A fitted model's guesses for real and hypothetical materials (not calculations)

interface of Zn₀.₄₃₇₅Mg₀.₅₆₂₅S₀.₆₈₇₅Te₀.₃₁₂₅ with Ga₀.₁₂₅Al₀.₈₇₅As, coherently strained to (001)-oriented GaP
functional: ML-HSE06 + SOC
remark: this method failed a lab check
electron barrier from the first layer into the second: -0.14 eV

Al0.9375Ga0.0625As/Al0.6875Ga0.3125As on InAs(110)
functional: ML-HSE06 + SOC
remark: this method failed a lab check
electron barrier from the first layer into the second: -0.09 eV

interface of In₀.₁₈₇₅Al₀.₂₅Ga₀.₅₆₂₅As₀.₃₁₂₅Sb₀.₆₈₇₅ with AlSb₀.₆₈₇₅As₀.₃₁₂₅, coherently strained to (001)-oriented In₀.₈₇₅Al₀.₁₂₅As
functional: ML-HSE06 + SOC
remark: this method failed a lab check
electron barrier from the first layer into the second: 0.32 eV

interface of Pd with GaAs, coherently strained to (001)-oriented In₀.₅Al₀.₅P
functional: ML-HSE06 + SOC
remark: this method failed a lab check
electron barrier from the first layer into the second: 0.06 eV

interface of Al₀.₃₇₅In₀.₆₂₅P with AlAs, coherently strained to (001)-oriented In₀.₃₁₂₅Al₀.₆₈₇₅P
functional: ML-HSE06 + SOC
remark: this method failed a lab check
electron barrier from the first layer into the second: -0.14 eV

interface of AlSb₀.₉₃₇₅As₀.₀₆₂₅ with InP₀.₄₃₇₅As₀.₅₆₂₅, coherently strained to (001)-oriented GaSb
functional: ML-HSE06 + SOC
remark: this method failed a lab check
electron barrier from the first layer into the second: -1.20 eV

interface of Ge₀.₆₂₅Si₀.₃₇₅ with Ge₀.₁₂₅Si₀.₈₇₅, coherently strained to (110)-oriented Si
functional: ML-HSE06 + SOC
remark: this method failed a lab check
electron barrier from the first layer into the second: -0.09 eV

GaAs0.6875P0.3125/Al0.9375Ga0.0625As0.4375Sb0.5625 on InAs(001)
functional: ML-HSE06 + SOC
remark: this method failed a lab check
electron barrier from the first layer into the second: 0.79 eV

interface of GaP₀.₀₆₂₅As₀.₉₃₇₅ with Al₀.₃₁₂₅Ga₀.₆₈₇₅As₀.₆₂₅Sb₀.₃₇₅, coherently strained to (001)-oriented In₀.₅₆₂₅Ga₀.₄₃₇₅P
functional: ML-HSE06 + SOC
remark: this method failed a lab check
electron barrier from the first layer into the second: 0.36 eV

AlAs0.6875Sb0.3125/In0.1875Al0.8125As0.8125P0.1875 on InP(001)
functional: ML-HSE06 + SOC
remark: this method failed a lab check
electron barrier from the first layer into the second: -0.11 eV

interface of Si with Ge₀.₂₈₁₂₅Si₀.₇₁₈₇₅, coherently strained to (001)-oriented Si₀.₁₈₇₅Ge₀.₈₁₂₅
functional: ML-HSE06 + SOC
remark: this method failed a lab check
electron barrier from the first layer into the second: 0.22 eV

GaN/Cd0.1875Zn0.8125O on AlN(0001)
functional: ML-HSE06 + SOC
remark: this method failed a lab check
electron barrier from the first layer into the second: -0.87 eV

interface of GaAs with Al₀.₃₇₅Ga₀.₆₂₅As₀.₅P₀.₅, coherently strained to (001)-oriented In₀.₀₈₁₅Ga₀.₉₁₈₅As
functional: ML-HSE06 + SOC
remark: this method failed a lab check
electron barrier from the first layer into the second: 0.19 eV

interface of Al₀.₄₃₇₅Ga₀.₅₆₂₅P₀.₆₈₇₅Sb₀.₃₁₂₅ with Al₀.₁₈₇₅Ga₀.₈₁₂₅As₀.₅₆₂₅Sb₀.₄₃₇₅, coherently strained to (001)-oriented GaAs
functional: ML-HSE06 + SOC
remark: this method failed a lab check
electron barrier from the first layer into the second: 0.11 eV

interface of GaAs with Al₀.₆₈₇₅In₀.₃₁₂₅P, coherently strained to (110)-oriented GaAs₀.₃₇₅P₀.₆₂₅
functional: ML-HSE06 + SOC
remark: this method failed a lab check
electron barrier from the first layer into the second: -0.29 eV

interface of Al₀.₁₈₇₅In₀.₈₁₂₅As with In₀.₁₈₇₅Al₀.₈₁₂₅As₀.₁₈₇₅Sb₀.₈₁₂₅, coherently strained to (110)-oriented GaSb
functional: ML-HSE06 + SOC
remark: this method failed a lab check
electron barrier from the first layer into the second: 1.24 eV

In0.25Ga0.75As/AlAs on GaSb(110)
functional: ML-HSE06 + SOC
remark: this method failed a lab check
electron barrier from the first layer into the second: 0.88 eV

Al0.375Ga0.625As/In0.25Al0.125Ga0.625P on GaAs(001)
functional: ML-HSE06 + SOC
remark: this method failed a lab check
electron barrier from the first layer into the second: -0.09 eV

interface of In₀.₈₇₅Al₀.₁₂₅As₀.₅P₀.₅ with Cd₀.₅Zn₀.₅Se, coherently strained to (110)-oriented AlAs₀.₂₅Sb₀.₇₅
functional: ML-HSE06 + SOC
remark: this method failed a lab check
electron barrier from the first layer into the second: 0.06 eV

interface of Hg₀.₁₂₅Zn₀.₈₇₅Se₀.₃₁₂₅Te₀.₆₈₇₅ with GaAs, coherently strained to (110)-oriented InP
functional: ML-HSE06 + SOC
remark: this method failed a lab check
electron barrier from the first layer into the second: -0.71 eV

In0.3125Ga0.6875As0.1875Sb0.8125/AlAs0.0625Sb0.9375 on InP(001)
functional: ML-HSE06 + SOC
remark: this method failed a lab check
electron barrier from the first layer into the second: 0.28 eV

interface of Ga₀.₅₆₂₅In₀.₄₃₇₅As with Ga₀.₂₅Al₀.₇₅As, coherently strained to (001)-oriented GaAs
functional: ML-HSE06 + SOC
remark: this method failed a lab check
electron barrier from the first layer into the second: 0.59 eV

interface of GaSb₀.₈₁₂₅As₀.₁₈₇₅ with CdTe, coherently strained to (001)-oriented GaAs
functional: ML-HSE06 + SOC
remark: this method failed a lab check
electron barrier from the first layer into the second: -0.37 eV

interface of In₀.₀₆₂₅Al₀.₉₃₇₅As₀.₈₁₂₅P₀.₁₈₇₅ with GaSb₀.₄₃₇₅As₀.₅₆₂₅, coherently strained to (001)-oriented Si₀.₂₅Ge₀.₇₅
functional: ML-HSE06 + SOC
remark: this method failed a lab check
electron barrier from the first layer into the second: 0.17 eV

interface of GaSb₀.₁₂₅As₀.₈₇₅ with In₀.₄₃₇₅Al₀.₃₁₂₅Ga₀.₂₅As, coherently strained to (001)-oriented In₀.₂₅Ga₀.₇₅As
functional: ML-HSE06 + SOC
remark: this method failed a lab check
electron barrier from the first layer into the second: 0.04 eV

In0.5Ga0.5As0.625Sb0.375/Cd0.375Mg0.625S0.125Se0.875 on InP(001)
functional: ML-HSE06 + SOC
remark: this method failed a lab check
electron barrier from the first layer into the second: 0.37 eV

interface of Ga₀.₅₆₂₅In₀.₄₃₇₅Sb with ZnTe, coherently strained to (110)-oriented ZnTe
functional: ML-HSE06 + SOC
remark: this method failed a lab check
electron barrier from the first layer into the second: 0.68 eV

interface of In₀.₈₇₅Ga₀.₁₂₅As₀.₄₃₇₅P₀.₅₆₂₅ with AlSb₀.₀₆₂₅As₀.₉₃₇₅, coherently strained to (001)-oriented GaAs
functional: ML-HSE06 + SOC
remark: this method failed a lab check
electron barrier from the first layer into the second: 0.45 eV

interface of InP with MgTe₀.₆₈₇₅Se₀.₃₁₂₅, coherently strained to (001)-oriented InP
functional: ML-HSE06 + SOC
remark: this method failed a lab check
electron barrier from the first layer into the second: 0.98 eV

Si0.21875Ge0.6875Sn0.09375/In0.5Al0.5P on Al0.9375Ga0.0625As(001)
functional: ML-HSE06 + SOC
remark: this method failed a lab check
electron barrier from the first layer into the second: 0.06 eV

interface of In₀.₅Ga₀.₅As₀.₂₅P₀.₇₅ with Ga₀.₄₃₇₅Al₀.₅₆₂₅As, coherently strained to (001)-oriented GaP₀.₈₇₅Sb₀.₁₂₅
functional: ML-HSE06 + SOC
remark: this method failed a lab check
electron barrier from the first layer into the second: 0.05 eV

Al0.25Ga0.75P/In0.25Al0.75P on GaP(110)
functional: ML-HSE06 + SOC
remark: this method failed a lab check
electron barrier from the first layer into the second: -0.47 eV